Learned estimates of DFT results for possibly hypothetical materials (not calculations)

formula	functional	remark	effective metal work function [eV]
crystalline PtRe/a-ZrO$_{2}$ stack, with 7 O/nm² at the interface	ML-r2SCAN	a learned potential made the glass; this method failed a lab check	5.69
Be$_{3}$Si/a-Al$_{2}$O$_{3}$ stack, with 4.5 O/nm² at the interface	ML-r2SCAN	a learned potential made the glass; this method failed a lab check	3.65
AuTi/a-HfO$_{2}$ stack, with 4.5 O/nm² at the interface	ML-r2SCAN	a learned potential made the glass; this method failed a lab check	4.00
crystalline MoTaN2 on amorphous SiO2	ML-r2SCAN	a learned potential made the glass; this method failed a lab check	4.71
largely disordered AgPb on amorphous ZrO2 with 4.5 O/nm² between them	ML-r2SCAN	a learned potential made the glass; this method failed a lab check	4.76
crystalline Hf3AlN4 on amorphous ZrO2	ML-r2SCAN	a learned potential made the glass; this method failed a lab check	4.07
SrBa on amorphous HfSiO4 with 2 O/nm² between them	ML-r2SCAN	a learned potential made the glass; this method failed a lab check	3.64
crystalline Ir$_{3}$Zn/a-HfO$_{2}$ stack	ML-r2SCAN	a learned potential made the glass; this method failed a lab check	4.84
crystalline Ni$_{3}$Lu/a-SiO$_{2}$ stack	ML-r2SCAN	a learned potential made the glass; this method failed a lab check	3.84
Nb$_{3}$Be/a-HfO$_{2}$ stack, with 2 O/nm² at the interface	ML-r2SCAN	a learned potential made the glass; this method failed a lab check	3.83
Ba$_{3}$Ta/a-SiO$_{2}$ stack	ML-r2SCAN	a learned potential made the glass; this method failed a lab check	2.80
crystalline Nb$_{3}$HfC$_{4}$/a-ZrO$_{2}$ stack	ML-r2SCAN	a learned potential made the glass; this method failed a lab check	4.00
largely disordered V$_{3}$Os/a-ZrO$_{2}$ stack	ML-r2SCAN	a learned potential made the glass; this method failed a lab check	3.91
largely disordered La3Cr on amorphous HfO2 with 2 O/nm² between them	ML-r2SCAN	a learned potential made the glass; this method failed a lab check	3.32
largely disordered BaTa/a-HfO$_{2}$ stack	ML-r2SCAN	a learned potential made the glass; this method failed a lab check	3.26
Al3Nb on amorphous Al2O3	ML-r2SCAN	a learned potential made the glass; this method failed a lab check	3.73
Au$_{3}$Cd/a-Al$_{2}$O$_{3}$ stack	ML-r2SCAN	a learned potential made the glass; this method failed a lab check	4.48
Bi$_{3}$Cr/a-ZrO$_{2}$ stack	ML-r2SCAN	a learned potential made the glass; this method failed a lab check	4.29
Ti$_{3}$Au/a-Al$_{2}$O$_{3}$ stack	ML-r2SCAN	a learned potential made the glass; this method failed a lab check	3.84
crystalline HfYC$_{2}$/a-ZrO$_{2}$ stack	ML-r2SCAN	a learned potential made the glass; this method failed a lab check	3.59
crystalline OsVN2 on amorphous Al2O3 with 2 O/nm² between them	ML-r2SCAN	a learned potential made the glass; this method failed a lab check	4.59
largely disordered Ti$_{3}$Al/a-Al$_{2}$O$_{3}$ stack, with 2 O/nm² at the interface	ML-r2SCAN	a learned potential made the glass; this method failed a lab check	3.71
largely disordered Au3Ir on amorphous HfO2	ML-r2SCAN	a learned potential made the glass; this method failed a lab check	5.09
crystalline AlZrN$_{2}$/a-Al$_{2}$O$_{3}$ stack	ML-r2SCAN	a learned potential made the glass; this method failed a lab check	3.13
Ag$_{3}$Hf/a-ZrO$_{2}$ stack	ML-r2SCAN	a learned potential made the glass; this method failed a lab check	3.82
largely disordered Hf$_{3}$Pd/a-ZrO$_{2}$ stack, with 7 O/nm² at the interface	ML-r2SCAN	a learned potential made the glass; this method failed a lab check	3.54
crystalline Mo$_{3}$Zr/a-ZrO$_{2}$ stack	ML-r2SCAN	a learned potential made the glass; this method failed a lab check	3.76
crystalline W$_{3}$VN$_{4}$/a-ZrO$_{2}$ stack	ML-r2SCAN	a learned potential made the glass; this method failed a lab check	3.86
FeW/a-HfO$_{2}$ stack, with 4.5 O/nm² at the interface	ML-r2SCAN	a learned potential made the glass; this method failed a lab check	4.45
crystalline Ru$_{3}$Pd/a-Al$_{2}$O$_{3}$ stack	ML-r2SCAN	a learned potential made the glass; this method failed a lab check	4.96
ZnCd on amorphous Al2O3	ML-r2SCAN	a learned potential made the glass; this method failed a lab check	3.77
Pt3Hf on amorphous Al2O3 with 4.5 O/nm² between them	ML-r2SCAN	a learned potential made the glass; this method failed a lab check	5.42